Estimated by a model fitted to DFT

Calculations on PtSn (10-11)/LiTl (100) with ML-predicted r²SCAN+rVV10 yield a work of separation of 2.15 J/m². With ML-predicted r²SCAN+rVV10, we obtain for hexagonal La (0001)/Ru7B3 (0001) a work of separation of 4.3 J/m². Calculations on WB2 (0001)/Mg (10-11) with ML-predicted r²SCAN+rVV10 yield a work of separation of 3.08 J/m². Calculations on ZrB12 (100)/Tc (10-10) with ML-predicted r²SCAN+rVV10 yield a work of separation of 4.65 J/m². Calculations on C2/m MgV2O6(001) on Fm-3m CsF(100) with ML-predicted r²SCAN+rVV10 yield a work of separation of 0.23 J/m². With ML-predicted r²SCAN+rVV10, we obtain for Lu2Ti2O7 (100)/TaON (100) a work of separation of 1.81 J/m². With ML-predicted r²SCAN+rVV10, we obtain for YSF (10-10)/SrHCl (001) a work of separation of 0.22 J/m². Calculations on Pnma HfSi(110) on F-43m ErNiSb(110) with ML-predicted r²SCAN+rVV10 (remark: this method failed a lab check: work of separation) yield a work of separation of 2.32 J/m². Calculations on orthorhombic BiVO4 (010)/RhF3 (01-12) with ML-predicted r²SCAN+rVV10 yield a work of separation of 1.54 J/m². Calculations on V3Si (100)/AgScO2 (01-12) with ML-predicted r²SCAN+rVV10 (remark: this method failed a lab check: work of separation) yield a work of separation of 2.2 J/m². With ML-predicted r²SCAN+rVV10, we obtain for LaCd (100)/Na (100) a work of separation of 0.81 J/m². Calculations on PrMg (100)/Cu3TaSe4 (110) with ML-predicted r²SCAN+rVV10 (remark: this method failed a lab check: work of separation) yield a work of separation of 2.07 J/m². Calculations on PrCd (100)/Ag (111) with ML-predicted r²SCAN+rVV10 yield a work of separation of 1.93 J/m². With ML-predicted r²SCAN+rVV10, we obtain for Zr3AlN (010)/Ti3Al (20-21) a work of separation of 3.74 J/m². Calculations on Pd7Se2 (001)/NaCl (100) with ML-predicted r²SCAN+rVV10 (remark: this method failed a lab check: work of separation) yield a work of separation of 0.54 J/m². With ML-predicted r²SCAN+rVV10, we obtain for NbPd3 (112)/hexagonal C (0001) a work of separation of 0.68 J/m². With ML-predicted r²SCAN+rVV10, we obtain for Mo2N (100)/cubic CdS (100) (remark: this method failed a lab check: work of separation) a work of separation of 2.01 J/m². With ML-predicted r²SCAN+rVV10, we obtain for Au (100)/ZnSe (110) (remark: this method failed a lab check: work of separation) a work of separation of 0.93 J/m². With ML-predicted r²SCAN+rVV10, we obtain for Co2MnSi (110)/Ba3P14 (010) (remark: this method failed a lab check: work of separation) a work of separation of 1.65 J/m². With ML-predicted r²SCAN+rVV10, we obtain for β-Co (100)/Nb2B3 (111) a work of separation of 4.03 J/m². With ML-predicted r²SCAN+rVV10, we obtain for Y5Ge3 (10-10)/YRh2 (110) a work of separation of 3.51 J/m². With ML-predicted r²SCAN+rVV10, we obtain for LiZn (100)/Ir4Si5 (001) a work of separation of 2.46 J/m². With ML-predicted r²SCAN+rVV10, we obtain for Pnma Pt3Ge2(100) on R-3c Ni3C(11-23) a work of separation of 3.33 J/m². Calculations on LaRh2 (100)/BaTe (100) with ML-predicted r²SCAN+rVV10 (remark: this method failed a lab check: work of separation) yield a work of separation of 1.18 J/m². Calculations on Ccce AuSn4(001) on P42/mnm TaO2(100) with ML-predicted r²SCAN+rVV10 yield a work of separation of 0.5 J/m². Calculations on MoP (10-11)/ZnO (0001)A with ML-predicted r²SCAN+rVV10 (remark: this method failed a lab check: work of separation) yield a work of separation of 2.26 J/m². Calculations on Pd (100)/CuSe2 (010) with ML-predicted r²SCAN+rVV10 yield a work of separation of 2.17 J/m². Calculations on P6/mmm La10Si8O3(10-10) on R-3c RhF3(01-12) with ML-predicted r²SCAN+rVV10 (remark: this method failed a lab check: work of separation) yield a work of separation of 3.27 J/m². With ML-predicted r²SCAN+rVV10, we obtain for TiSe2 (0001)/YP (100) a work of separation of 0.66 J/m². Calculations on Rh (110)/Nb3Sn (100) with ML-predicted r²SCAN+rVV10 yield a work of separation of 5.63 J/m². Calculations on NbP (001)/TiW (110) [bcc (110)] with ML-predicted r²SCAN+rVV10 yield a work of separation of 4.51 J/m². With ML-predicted r²SCAN+rVV10, we obtain for Cr5B3 (101)/Pd (111) a work of separation of 4.92 J/m².